Surrogate-model predictions

estimated r2SCAN+rVV10 run on P4/mmm PdHg(110) on Cmcm ZrSi2(021) finished: work of separation = 2.2 J/m2
estimated r2SCAN+rVV10 run on Na(110) on AlN(11−20) (wurtzite structure) (remark: this method failed its lab check) finished: work of separation = 0.82 J/m2
estimated r2SCAN+rVV10 run on V₂AlC(0001) grown on NbB(001) finished: work of separation = 4.72 J/m2
estimated r2SCAN+rVV10 run on PtSe₂(0001) grown on ThNi₂(0001) finished: work of separation = 1.9 J/m2
estimated r2SCAN+rVV10 run on LaCu₂(0001) grown on Ir(111) finished: work of separation = 3.87 J/m2
estimated r2SCAN+rVV10 run on InTe(100) grown on Ca₃SnO(100) (remark: this method failed a lab check: work of separation) finished: work of separation = 0.84 J/m2
estimated r2SCAN+rVV10 run on Al(111) grown on TaAs(001) finished: work of separation = 4 J/m2
estimated r2SCAN+rVV10 run on Pm-3m NbO(100) on F-43m TaRuSb(110) (remark: this method failed a lab check: work of separation) finished: work of separation = 3.26 J/m2
estimated r2SCAN+rVV10 run on Li₂CeP₂(0001) grown on TlErS₂(0001) finished: work of separation = 0.43 J/m2
estimated r2SCAN+rVV10 run on Pm-3m LuMg(110) on Pnma GdGaO3(110) (remark: this method failed a lab check: work of separation) finished: work of separation = 2.43 J/m2
estimated r2SCAN+rVV10 run on TaIr₃(111) grown on PbF₂(111) (remark: this method failed a lab check: work of separation) finished: work of separation = 1.17 J/m2
estimated r2SCAN+rVV10 run on I4/m Nb5Te4(100) on I41/amd TiO2(101) (remark: this method failed a lab check: work of separation) finished: work of separation = 0.61 J/m2
estimated r2SCAN+rVV10 run on MoSi₂(001) grown on Pm(0001) finished: work of separation = 3.44 J/m2
estimated r2SCAN+rVV10 run on I4/mmm TiH2(112) on P4/nmm PrOI(001) (remark: this method failed a lab check: work of separation) finished: work of separation = 0.25 J/m2
estimated r2SCAN+rVV10 run on Co₂MnGa(100) grown on LiF(100) (remark: this method failed a lab check: work of separation) finished: work of separation = 0.71 J/m2
estimated r2SCAN+rVV10 run on Fe₃C(110) grown on Co₂B(110) finished: work of separation = 4.37 J/m2
estimated r2SCAN+rVV10 run on NdPt₂(110) grown on V₅Si₃(100) finished: work of separation = 4.02 J/m2
estimated r2SCAN+rVV10 run on MgPd(111) grown on Fe₂O₃(0001) (remark: this method failed a lab check: work of separation) finished: work of separation = 2.85 J/m2
estimated r2SCAN+rVV10 run on PbS(100) grown on KHoS₂(101̄4) finished: work of separation = 0.89 J/m2
estimated r2SCAN+rVV10 run on Ir(100) grown on TaTe₂(201̄) finished: work of separation = 1.84 J/m2
estimated r2SCAN+rVV10 run on R-3 MgPSe3(0001) on Imma Ca3GeO(110) finished: work of separation = 1.27 J/m2
estimated r2SCAN+rVV10 run on Ru(0001) grown on CuBSe₂(103) (remark: this method failed a lab check: work of separation) finished: work of separation = 1.74 J/m2
estimated r2SCAN+rVV10 run on C2/c BiO2(100) on Pnna BiNbO4(010) finished: work of separation = 1.79 J/m2
estimated r2SCAN+rVV10 run on Sr₂Nb₅O₉(001) grown on Sr₃SnO(100) finished: work of separation = 1.29 J/m2
estimated r2SCAN+rVV10 run on P-3m1 TiSe2(0001) on P63/mmc Lu(10-11) finished: work of separation = 3.04 J/m2
estimated r2SCAN+rVV10 run on Ni(111) grown on IrO₂(100) finished: work of separation = 2.88 J/m2
estimated r2SCAN+rVV10 run on ZrSiS(001) grown on cubic GaN(100) (remark: this method failed a lab check: work of separation) finished: work of separation = 1.42 J/m2
estimated r2SCAN+rVV10 run on Im-3m V(100) on P63/mmc Ti2AlN(0001) finished: work of separation = 4.13 J/m2
estimated r2SCAN+rVV10 run on Ru(101̄0) grown on LaCu₂(101̄1) finished: work of separation = 3.64 J/m2
estimated r2SCAN+rVV10 run on FePt(101) grown on Al₂Ge₂O₇(110) (remark: this method failed a lab check: work of separation) finished: work of separation = 0.89 J/m2
estimated r2SCAN+rVV10 run on Rh(111) on top of MgSiN₂(100) (β-NaFeO2 type) (remark: this method failed its lab check) finished: work of separation = 2.61 J/m2
estimated r2SCAN+rVV10 run on TiAl(001) grown on Cu₃NbSe₄(100) (remark: this method failed a lab check: work of separation) finished: work of separation = 2.83 J/m2